Approximate values: calculated results with some random noise added.

The approximate r²SCAN data give the lowest energy found relative to the nearest pair (charge +2, 5.68 Å apart) for O on As's site next to Te on As's site in zinc-blende AlAs (F-43m) as -0.31 eV.
When substitutional B on the Al or Ga site at the Al0.25Ga0.75N/GaN(0001) heterointerface (sheet concentration of 0.71×10¹⁴ atoms/cm²) is treated with approximate r²SCAN, the shift of the band offsets (Al0.25Ga0.75N less GaN) is about 0.00 eV.
Evaluating the electron barrier from the first layer into the second for the interface of AlAsSb (Sb fraction 0.0625) with GaAs grown on GaAs(001) with approximate HSE06 with spin–orbit coupling gives about -0.08 eV.
In the approximate HSE description of Na (interstitial) at the boundary between the Si0.5Ge0.5 layer and the underlying Ge(001) (sheet concentration of 1.55×10¹⁴ atoms/cm²) (remark: the alloy is an ordered stand-in), the segregation energy (from the interior of Si0.5Ge0.5) is -0.02 eV.
